Compound, Symmetry, System, Theory, Remark, Result
"crystalline Hf3VN4/a-HfSiO4 interface, with 4.5 O/nm² at the interface", -, -, ML-r2SCAN, a learned potential made the glass, work of adhesion Wad for rigid separation 3.66 J/m2
Th2Ni17H3, R-3m, -, ML-r2SCAN, -, bulk elastic modulus 183 GPa
tetragonal ZnGa2Se4(100) on top of cubic Ag2O(110), -, -, ML-r2SCAN+rVV10 with HSE06 band edges, -, valence band offset ΔEv (positive if lower in Ag2O) -1.09 eV
monolayer WSSe (S side down) on Cu(111), -, -, ML-r2SCAN+rVV10, -, work of adhesion W_adh for rigid separation 0.84 J/m2
diamond(110)/TaNi2Ga interface, -, -, ML-r2SCAN with HSE06 band edges, this method failed a lab check, barrier height ΦBn 4.35 eV
Si(110)/MoAl5 interface, -, -, ML-r2SCAN, -, interfacial energy 1.14 J/m2
V3Ta, P4/mmm, -, ML-r2SCAN, -, predicted band gap Eg 0.00 eV
amorphous Si42Al35La23 oxynitride with 34% N, -, -, an ML model of a learned potential, -, density (d) 3.88 g/cm3
Au5 Sc1 Zn1, Cmcm, -, ML-r2SCAN, -, bulk elastic modulus 130 GPa
(112) Ba1 Ca1 Sr14 surface, P4/mmm, -, ML-r2SCAN, -, work function Φ 2.64 eV
interface of GaP0.9375As0.0625 with GaSb0.1875As0.8125 (substrate: Ge(110)), -, -, ML-HSE06+SOC, this method failed a lab check, valence band offset ΔEv (positive if lower in GaAs0.8125Sb0.1875) -0.63 eV
Ga8 Se21 Te3 Y8, Cc, -, ML-r2SCAN, -, "isotopically pure average lattice thermal conductivity at room temperature (r2SCAN, BTE) 0.57 W/m-K"
F14 Fr2 Na1 Pb2 Ti1 V1, P-1, -, ML-r2SCAN+U, -, CBM effective mass 48 m0
Mg5Sc5Zn2Sn6, P63/mcm, (11-23) surface, ML-r2SCAN, -, work function Φ 3.98 eV
Cr5 Ta1, Cmmm, -, ML-r2SCAN, -, bulk elastic modulus 125 GPa
amorphous Al51Zr30Si19 oxide, -, -, ML-r2SCAN+rVV10, a learned potential made the glass, mass per unit volume 3.77 g/cm3
rhombohedral NaHF2(01-12) with a trigonal MgI2(0001) overlayer, -, -, ML-r2SCAN+rVV10, this method failed a lab check, work per unit area to separate the interface into two free surfaces 0.14 J/m2
La impurity in HCP Co at T = 600 K, -, -, ML-r2SCAN, -, GB segregation free energy -1.81 eV
niobium oxyphosphate (NbO(PO4)), Cmc21, -, ML-r2SCANh, -, ε(0) 14.3
"amorphous Zr–W–Al (73 at.% Zr, 23 at.% W and 4 at.% Al)", -, -, ML-r2SCAN, a learned potential made the glass, mass per unit volume 8.62 g/cm3
trigonal CaSb2O6(10-11) with an orthorhombic Sr2Nb2O7(010) overlayer, -, -, ML-r2SCAN+rVV10, this method failed a lab check, work per unit area to separate the interface into two free surfaces 0.87 J/m2
(011) O4 Sn1 Ti1 surface, Pmc21, -, ML-r2SCAN, -, specific surface energy 1.16 J/m2
(100) Ba2 O4 Zr1 surface, I4/mmm, -, ML-PBEsol, -, ionization energy 3.99 eV
Co2 Ge2 Ir2 Pt1 Si1 Sr1, P4mm, -, ML-r2SCAN, -, predicted band gap Eg 0.00 eV